Estimates, from a fitted model

ML-estimated band gap [eV]:
ZrRb₂PbS₄ = 1.95
AgTa₂AsS₁₀ = 1.72
Pr(LaS₂)₃ = 2.29
Lu0.8Er0.2FeO3 = 1.93
Ho2Se3 = 2.01
LiZnTe₀.₀₄PS₃.₉₆ = 3.22
Fe2ZrS5 = 0.76
CdCu₂PbS₄ = 1.15
Mg₂Si₂Ni₂SnS₁₀ = 1.51
SrGa₂S₄ = 3.98
BaFe₂OsS₆ = 0.48
AlInCu₂Se₄ = 1.65
EuCo₃Ti₃.₆₁Bi₀.₃₉O₁₂ = 1.81
TaAg₀.₉₉Na₀.₀₁Se₂O₇ = 3.56
Zn(ScO₂)₂ = 5.06
BaCo2Si3O9 = 3.67